{"formula": "rhombohedral NaDyS2", "sg": "R-3m", "xc": "ML-r²SCAN shifted to the HSE06 gap", "long-wavelength refractive index": 2.21}
{"formula": "tetragonal Na2HgSnS4", "sg": "I-4", "xc": "ML-r²SCAN+rVV10 shifted to the HSE06 gap", "long-wavelength refractive index": 2.20}